Predictions of a model fitted to DFT for real and hypothetical materials (not simulated directly)

Compound	Space group	System	Theory	Result
CH$_3$EuO$_7$W	P4$_1$	-	ML-r²SCAN+rVV10 shifted to the HSE06 gap	refractive index at 589 nm 1.86
MgIrTa	Imma	-	ML-r2SCAN	elastic constant (C33) 257 GPa
Mg7Mn16SnH32	I-42m	-	ML-r²SCAN+U	largest atomic moment 3.76 μB
CeLaZn2As2O2	P4mm	-	ML-r2SCAN	electron density of states mass 0.49 m_e
CuCrMnS$_4$	Cm	-	ML-r2SCAN	Curie Weiss temperature 267 K
K$_3$Ag$_3$N$_2$	R-3m	-	ML-r²SCAN+rVV10	distance to the next valence band 0.003 eV
CuMnPS$_4$	Imma	-	ML-r2SCAN	spin polarisation of current 86 %
YPt6Zn	P1	-	ML-r2SCAN	interband ε2 (3 eV) 15.6
Mg$_2$Cu$_3$Ge$_2$	C2/m	-	ML-r2SCAN	states at the Fermi level 0.264 per eV per atom
Y$_5$CoBi$_2$	Pbam	-	ML-r2SCAN	elastic constant (C12) 36 GPa
Mn3Pd4Ag	Pmmm	-	ML-r2SCAN	unscreened plasma energy of free electrons 4.06 eV
V$_7$In$_5$	P3m1	-	ML-r2SCAN	density 7.24 g/cm³
CaScZrPt$_2$	I-4m2	-	ML-r2SCAN	permittivity at 633 nm (ε1) 1.1
PdCrTeO$_6$	C2/c	-	ML-r²SCAN+U	longitudinal sound speed 6.40 km/s
ZrOsP	Pnma	-	ML-r2SCAN	Debye temperature of the mean phonon frequency 408 K
Li$_2$Fe$_3$O$_5$	C2/m	T = 300 K	ML-r²SCAN+U	frequency below which heat is carried (50%) 87.4 cm-1